Estimates for ideal, clean interfaces

crystal & method & ideal work of separation [J m⁻²] \\
\hline
InTe(100) deposited on NdHg(100) & ML-predicted r2SCAN+rVV10 & 2.04 \\